These calculated values have been blurred a little, so none is exact

[approximate HSE06] monoclinic HfO2 in P21/c, nearest-neighbour configuration of Cu at an interstitial site and the Mg_Hf substitutional defect: ε(+1/0) above the valence band maximum = 0.94 eV